Approximate values: calculated results with some random noise added.

For the complex formed by a substitutional P atom and a substitutional Ge atom in diamond cubic Si (Fd-3m, cubic), the approximate hybrid DFT (HSE06) complex binding energy (EF at the VBM, positive if bound) is -0.29 eV.
The approximate hybrid DFT (HSE06) value of the segregation energy from bulk InP for Se substituting for As or P at the In₀.₅Al₀.₅As/InP(001) interface (areal density 1.43 × 10¹⁴ cm⁻²) is about 0.0 eV.
What does approximate r2SCAN+rVV10 with HSE06 band edges give for the φBp of P42/mnm IrO2(100) on I41/amd TiO2(101) (remark: this method failed a lab check: a barrier's change between two metals on one substrate)? 3.20 eV.
With exchange and correlation described by approximate hybrid DFT (HSE06), the complex binding energy (neutral pair from neutral constituents, positive if bound) for the complex formed by a H interstitial and a Si substitutional on Sb in GaSb-I is about 1.52 eV.
For the complex binding energy (EF at midgap, positive if bound) for the complex formed by a Zn substitutional on Al and a Ga substitutional on Al in wurtzite AlN, the approximate hybrid DFT (HSE06) value is about -0.09 eV.
For 1L-phosphorene/1L-SnSe₂ (remark: unreliable, as it has next to no gap), the CBO (phosphorene − SnSe₂) at the approximate r2SCAN+rVV10 with HSE06 band edges level of theory is 1.1 eV.
What does approximate DFT (r2SCAN) give for the E_f^vac of diffusion of the Zr(Pt)-V(Pt) complex in fcc Pt (Fm-3m, cubic)? 0.8 eV.
As for the complex formed by a substitutional Al atom and a substitutional Al atom in diamond-cubic Ge (Fd-3m, cubic), the complex binding energy (EF at midgap, positive if bound) with approximate hybrid DFT (HSE06) comes out at about -1.0 eV.
The approximate r2SCAN+rVV10 with HSE06 band edges prediction for the CBO (Cs₂Se₃ − Sb₂TeSe₂) of rhombohedral Sb₂TeSe₂ (0001) covered by orthorhombic Cs₂Se₃ (110) is 1.45 eV.
The value we adopt for the approximate DFT (r2SCAN) transition level ε(+1/0) measured from the VBM of the complex formed by an Y substitutional on Hf and a Sr substitutional on Hf in HfO₂ (Pca2₁, orthorhombic) (remark: the host may rearrange around Sr_Hf–Y_Hf(+1)) is about 0.15 eV.
Our approximate HSE06 + SOC estimate of the VBO (In₀.₈₇₅Ga₀.₁₂₅As − GaAs₀.₀₆₂₅Sb₀.₉₃₇₅) for Ga₀.₁₂₅In₀.₈₇₅As/GaSb₀.₉₃₇₅As₀.₀₆₂₅, pseudomorphic on GaSb(001) is -0.4 eV.
Entry for the Ni(Al) alloy at 650 K: approximate DFT (r2SCAN) minimum segregation energy = -0.31 eV.
System: diffusion of the Mg(Ni)-V(Ni) complex in fcc Ni (Fm-3m, cubic); functional: approximate DFT (r2SCAN); max. ETS over solute jumps: 0.73 eV.
If you need the VBO (HfZrO₄ − Sb₂Te₃) for rhombohedral Sb₂Te₃ (0001) covered by triclinic HfZrO₄ (001) [baddeleyite (001)], approximate r2SCAN+rVV10 with HSE06 band edges gives -3.39 eV.
The E_mig for 3D diffusion that approximate DFT (r2SCAN) assigns to diffusion of the W(Au)-V(Au) complex in fcc Au (Fm-3m, cubic) is 1.50 eV.
The approximate DFT (r2SCAN) number for the E_f^vac of diffusion of the Mn(W)-V(W) complex in bcc W (Im-3m, cubic) is 4.10 eV.
Using approximate hybrid DFT (HSE06), we find that the complex binding energy (neutral pair from neutral constituents, positive if bound) for the complex formed by a Hf substitutional on Ga and a Be substitutional on Ga in monoclinic Ga₂O₃ is about 3.96 eV.
Applied to 1L-W₀.₅Mo₀.₅Se₂/1L-BiITe (remark: this method failed a lab check: barrier for holes), approximate r2SCAN+rVV10 with HSE06 band edges gives the VBO (BiITe − Mo₀.₅W₀.₅Se₂) as about -0.34 eV.
